| Crystal | Space group | System | Theory | Remark | E_form (E_F at midgap) [eV] |
|---|---|---|---|---|---|
| trigonal As2Na4S6 | #164 | S monovacancy (V_S), in the growth environment that most promotes this defect | ML-r2SCAN with HSE06 band edges | further charges may be stable | 0.50 |